{"formula": "trigonal Ba2Mg22AlFe", "sg": "#143", "xc": "ML-DFT-r2SCAN", "localised surface plasmon Q factor (−ε1/ε2) for 633 nm light": 1.25}
{"formula": "monoclinic Sc6Ni2N", "sg": "#12", "xc": "ML-DFT-r2SCAN", "localised surface plasmon Q factor (−ε1/ε2) for 633 nm light": 0.03}
{"formula": "monoclinic Zn6InGa4Ge", "sg": "#12", "xc": "ML-DFT-r2SCAN", "localised surface plasmon Q factor (−ε1/ε2) for 633 nm light": 1.09}
{"formula": "orthorhombic La3Rh3Ga2", "sg": "#63", "xc": "ML-DFT-r2SCAN", "localised surface plasmon Q factor (−ε1/ε2) for 633 nm light": 0.04}
{"formula": "SrY3Mg8", "sg": "R3m", "xc": "ML-DFT-r2SCAN", "localised surface plasmon Q factor (−ε1/ε2) for 633 nm light": 0.90}
{"formula": "Dy3Mn2In25Pd5", "sg": "P4/mmm", "xc": "ML-DFT-r2SCAN", "localised surface plasmon Q factor (−ε1/ε2) for 633 nm light": 0.52}
{"formula": "trigonal BaPdAs2", "sg": "#164", "xc": "ML-DFT-r2SCAN", "localised surface plasmon Q factor (−ε1/ε2) for 633 nm light": 0.11}
{"formula": "cubic Li2FeAu", "sg": "#216", "xc": "ML-DFT-r2SCAN", "localised surface plasmon Q factor (−ε1/ε2) for 633 nm light": 0.93}